Estimated by a model fitted to DFT

ML-estimated r2SCAN+rVV10 gives F-43m ZnS(111)B on R-3m Sb2Te2Se(0001) a work of interfacial separation of 0.4 J m⁻².
ML-estimated r2SCAN+rVV10 predicts that the rutile-type iridium oxide (100)/skutterudite iridium triantimonide (110) interface (remark: this method failed a lab check: work of separation) has a work of interfacial separation of 2.4 J m⁻².
ML-estimated r2SCAN+rVV10 gives the rhombohedral titanium(III) oxide (0001)/cubic xenon(110) interface (remark: this method failed a lab check: work of separation) a work of interfacial separation of 0.2 J m⁻².
ML-estimated r2SCAN+rVV10 predicts that I41/amd YPO4(110) on Pbam Ca2SnO4(010) has a work of interfacial separation of 1 J m⁻².
ML-estimated r2SCAN+rVV10 gives the cubic iridium(100)/cubic Ta₃Al₂C(100) interface a work of interfacial separation of 5.8 J m⁻².
ML-estimated r2SCAN+rVV10 gives P63/mmc MnSb(10-11) on P-62m TaN(10-11) a work of interfacial separation of 2.1 J m⁻².
ML-estimated r2SCAN+rVV10 predicts that the tetragonal dimolybdenum nitride (100)/tetragonal zirconium dihydride (101) interface has a work of interfacial separation of 3 J m⁻².
ML-estimated r2SCAN+rVV10 predicts that the FeB-type zirconium monogermanide (110)/trigonal silicon nitride (101̄0) interface (remark: this method failed a lab check: work of separation) has a work of interfacial separation of 2.9 J m⁻².
ML-estimated r2SCAN+rVV10 gives the Cu3Au-type NbIr₃(100)/monoclinic tantalum triselenide (001) interface a work of interfacial separation of 2.6 J m⁻².
ML-estimated r2SCAN+rVV10 gives the platinum(111)/Ta-ended tantalum nitride (0001) (tungsten carbide type) interface (remark: this method has passed no lab check, and failed one on pairs that react) a work of separation (WoS) of 6.4 J m⁻².
ML-estimated r2SCAN+rVV10 gives the hexagonal zirconium(101̄0)/tetragonal Ti₅Si₄(001) interface a work of interfacial separation of 3.7 J m⁻².
ML-estimated r2SCAN+rVV10 gives I4/mmm NbGa3(101) on I4/mcm V5Si3(100) a work of interfacial separation of 3.9 J m⁻².
ML-estimated r2SCAN+rVV10 gives the Cu3Au-type NbIr₃(110)/cubic aluminum arsenide (110) interface (remark: this method failed a lab check: work of separation) a work of interfacial separation of 3.7 J m⁻².
ML-estimated r2SCAN+rVV10 gives the orthorhombic platinum silicide (011)/hexagonal molybdenum diselenide (0001) interface (remark: this method failed a lab check: work of separation) a work of interfacial separation of 0.6 J m⁻².
ML-estimated r2SCAN+rVV10 predicts that the hexagonal cobalt(101̄0)/tantalum nitride (101̄0) [P6̄2m] interface has a work of interfacial separation of 4 J m⁻².
ML-estimated r2SCAN+rVV10 predicts that the orthorhombic palladium tetrafluoride (010)/trigonal Hf₂N₂S(011̄1) interface has a work of interfacial separation of 2.1 J m⁻².
ML-estimated r2SCAN+rVV10 gives Fm-3m DyH2(111) on P63/mmc Mg(10-11) a work of interfacial separation of 1.1 J m⁻².
ML-estimated r2SCAN+rVV10 predicts that the ζ-Fe2N-type ditungsten carbide (010)/grossite calcium dialuminate (100) interface (remark: this method failed a lab check: work of separation) has a work of interfacial separation of 1.7 J m⁻².
ML-estimated r2SCAN+rVV10 predicts that the matlockite-type barium hydride bromide (001)/B1 magnesium oxide (100) interface has a work of interfacial separation of 0.3 J m⁻².
ML-estimated r2SCAN+rVV10 predicts that the hexagonal zirconium(101̄0)/tetragonal tin dioxide (110) interface (remark: this method failed a lab check: work of separation) has a work of interfacial separation of 3.6 J m⁻².
ML-estimated r2SCAN+rVV10 predicts that the Cu3Au-type VIr₃(110)/hexagonal sodium antimonide (0001) interface (remark: this method failed a lab check: work of separation) has a work of interfacial separation of 1.7 J m⁻².
ML-estimated r2SCAN+rVV10 predicts that the CaCu5-type YCo₅(0001)/hexagonal AuSn(0001) interface has a work of interfacial separation of 3.1 J m⁻².
ML-estimated r2SCAN+rVV10 gives the CaFe2O4-type strontium yttrium oxide (100)/cubic SnF₃(111) interface a work of interfacial separation of 1.1 J m⁻².
ML-estimated r2SCAN+rVV10 gives the rutile-type iridium oxide (100)/cubic gallium phosphide (110) interface (remark: this method failed a lab check: work of separation) a work of interfacial separation of 2 J m⁻².